Estimated by a model fitted to DFT

## Pm-3m TmTl(111) on R-3m Y2C(0001)
ML-estimated r2SCAN+rVV10 results
work of separation W_sep: 1.99 J/m²

## Fm-3m Au(100) on P4/mmm NbRu(101)
ML-estimated r2SCAN+rVV10 results
work of separation W_sep: 3.57 J/m²

## Ga(001) deposited on TiAl3(001)
ML-estimated r2SCAN+rVV10 results
work of separation W_sep: 2.9 J/m²

## BaMoO3(111) deposited on YNi2(111)
ML-estimated r2SCAN+rVV10 results
work of separation W_sep: 2.64 J/m²

## Fm-3m Au(111) on P63/mmc Cr2AlC(0001)
ML-estimated r2SCAN+rVV10 results
work of separation W_sep: 3.8 J/m²

## NbSi2(10-10) deposited on AgInTe2(110)
ML-estimated r2SCAN+rVV10 results
remark: this method failed a lab check: work of separation
work of separation W_sep: 1.6 J/m²

## GaAs(110) deposited on Ca3SnO(110)
ML-estimated r2SCAN+rVV10 results
work of separation W_sep: 0.97 J/m²

## F-43m InP(100) on Pm-3m TlCl(100)
ML-estimated r2SCAN+rVV10 results
work of separation W_sep: 0.41 J/m²

## Mo3Ga(100) deposited on cubic HfO2(110)
ML-estimated r2SCAN+rVV10 results
remark: this method failed a lab check: work of separation
work of separation W_sep: 1.84 J/m²

## Im-3m K(110) on I4/mmm TiGa3(101)
ML-estimated r2SCAN+rVV10 results
work of separation W_sep: 1.07 J/m²

## Pm-3m TiIr3(110) on P-43m Cu3TaS4(110)
ML-estimated r2SCAN+rVV10 results
remark: this method failed a lab check: work of separation
work of separation W_sep: 2.29 J/m²

## Ti2GaC(0001) deposited on TmTl(111)
ML-estimated r2SCAN+rVV10 results
work of separation W_sep: 3.01 J/m²

## Ce(001) in contact with Ca-terminated CaSnO3(010)
ML-estimated r2SCAN+rVV10 results
remark: this method failed a lab check: a work of adhesion's change between two substrates
work of separation W_sep: 1.65 J/m²

## Ga(010) on W-ended WC(0001) (tungsten carbide structure)
ML-estimated r2SCAN+rVV10 results
remark: this method has passed no lab check, and failed one on pairs that react
work of separation W_sep: 3.57 J/m²

## Sc3InN(100) deposited on MoB(001)
ML-estimated r2SCAN+rVV10 results
work of separation W_sep: 4.06 J/m²

## W2C(010) deposited on Mo5Ge3(110)
ML-estimated r2SCAN+rVV10 results
work of separation W_sep: 5.13 J/m²

## P-6m2 InSe(0001) on P63mc InN(0001)A
ML-estimated r2SCAN+rVV10 results
work of separation W_sep: 0.69 J/m²

## CaF2(111) deposited on K3As(10-10)
ML-estimated r2SCAN+rVV10 results
work of separation W_sep: 0.28 J/m²

## TiSi2(010) [Cmcm] deposited on Mo3Te4(10-11)
ML-estimated r2SCAN+rVV10 results
work of separation W_sep: 1.7 J/m²

## P213 PtAl(110) on C2/m Nb2Se(001)
ML-estimated r2SCAN+rVV10 results
work of separation W_sep: 1.64 J/m²

## TiC(100) deposited on ZnCl2(100)
ML-estimated r2SCAN+rVV10 results
remark: this method failed a lab check: work of separation
work of separation W_sep: 0.74 J/m²

## Na(110) in contact with AlF3(10−10)
ML-estimated r2SCAN+rVV10 results
remark: this method failed a lab check: a work of adhesion's change between two substrates
work of separation W_sep: 0.84 J/m²

## Pd(100) deposited on BeO(0001)A
ML-estimated r2SCAN+rVV10 results
remark: this method failed a lab check: work of separation
work of separation W_sep: 1.57 J/m²

## Fm-3m Na2O(111) on P-3m1 Er2O2Se(0001)
ML-estimated r2SCAN+rVV10 results
work of separation W_sep: 0.91 J/m²

## Li(110) on KTaO3(110) (cubic perovskite structure)
ML-estimated r2SCAN+rVV10 results
remark: this method failed a lab check: a work of adhesion's change between two substrates
work of separation W_sep: 1.44 J/m²

## LaRu2(100) deposited on Zr5Al3C(10-10)
ML-estimated r2SCAN+rVV10 results
work of separation W_sep: 3.53 J/m²

## Ti3Al(10-10) deposited on IrGe(011)
ML-estimated r2SCAN+rVV10 results
work of separation W_sep: 4 J/m²

## Pb(001) in contact with VB(111)
ML-estimated r2SCAN+rVV10 results
remark: this method has passed no lab check, and failed one on pairs that react
work of separation W_sep: 1.72 J/m²

## Fm-3m Co2FeSi(100) on Pnma CaTiO3(010)
ML-estimated r2SCAN+rVV10 results
remark: this method failed a lab check: work of separation
work of separation W_sep: 2.69 J/m²

## I4/mmm Sr2TiO4(001) on R-3m NaLuS2(10-14)
ML-estimated r2SCAN+rVV10 results
work of separation W_sep: 1.47 J/m²

## Ni3P(110) deposited on PdCoO2(0001)
ML-estimated r2SCAN+rVV10 results
work of separation W_sep: 3.88 J/m²

## TaSe3(001) deposited on Nb(110)
ML-estimated r2SCAN+rVV10 results
work of separation W_sep: 2.62 J/m²